ML estimates

According to ML-r2SCAN+U, double perovskite Sr2FeSbO6 (P21/c) (evaluated at temperature T = 300 K) has a percent of heat-carrying phonon scattering due to four-phonon processes of 15.
According to ML-r²SCAN, Tl4TcRu3O14 (I4/mmm) has a calculated density of 9.1 g/cm3.
According to ML-r²SCAN, Ti2TaMo (Amm2) has a −ε′/ε″ (633 nm) of 0.1.
At the ML-r²SCAN level, Ta5Al3Co10Si2B (C222) shows a VLT (10 nm film) of 18 %.
According to ML-r²SCAN, VRh2Co (Amm2) has a total magnetic moment per atom of 0.03 μ_B/atom.
At the ML-r2SCAN+rVV10 and r2SCAN level, BiGaO3 (P21/c) shows an e⁻ polaron eff. mass of 1.3 mₑ.
At the ML-r²SCAN level, Te2SrS3 (P-3m1) shows a ρ_0λ along the best axis of 29 ×10⁻¹⁶ Ω m².
At the ML-r²SCAN level, LiCu4As3O12 (Im-3m) shows an average LO phonon energy of 56 meV.
According to ML-r²SCAN, Y2ScPt7As3 (I-4m2) has an ε_2 at 1.25 eV excluding the intraband (Drude) term of 28.
According to ML-HSE06, Li2VGeO5 (P4/nmm) has a real part of the refractive index of 1.8.
At the ML-r²SCAN level, Ba4Cu6B9Pd11Ru3 (Fddd) shows a spin polarization P at the Fermi energy of 1 %.
According to ML-r2SCAN+SOC, Na5Mg10InSe12S2 (P3m1) has a r²SCAN bandgap including SOC of 1.7 eV.